Estimates, from a fitted model

Columns: ML-estimated band gap energy [electron-volts]; ML-estimated formation enthalpy [eV per atom]; ML-estimated average volume per atom [Å³]; ML-estimated highest optical phonon frequency [wavenumbers]
C6CrN6Na3 is 3.6 -0.14 16.5 2098
Cs7Ge6In3 is 0.8 -0.29 38 248
CsAl3As2S10 is 2.7 -0.89 26 534
BaZr0.85In0.15O2.9 is 4.8 -3.51 14.7 736
SbI0.7Cl0.3 is 1.1 -0.30 35 207
AgSn0.7Sb0.3Se2 is 0.76 -0.29 24 200
Na5O3 is 3.2 -1.41 14.0 413
Cd2K2SnTe4 is 1.5 -0.70 35 171
Hf0.95Ru0.05O2 is 3.7 -3.73 11.3 774
InSe8V4 is 0.18 -0.83 21 318
Ge0.99Ta0.01O2 is 4.8 -1.96 11.4 914
CsAlS2 is 4.7 -1.60 30 519
Ce0.8Gd0.2HSO5 is 4.2 -2.36 12.0 2035
Na7O8Sc3 is 4.6 -2.59 13.4 608
Li2Hg3Se4 is 1.2 -0.61 24 303
Sr0.98Ba0.02Sc2S4 is 2.4 -2.28 22 374
Ca2O7PrTlZn2 is 2.8 -2.43 13.6 634
Bi4EuS7 is 0.9 -0.70 25 282
Ba3CrS6 is 1.2 -1.72 27 476
GeNdO5Tb is 4.9 -3.22 14.1 807
CaI1.8Br0.2 (space group P-3m1) is 5.7 -1.91 40 200
K2Hg3S4 is 2.5 -0.68 26 335
Sb2Te2O (space group R-3m) is 0.63 -0.48 27 370
BaCeCuTe3 is 1.3 -1.44 32 168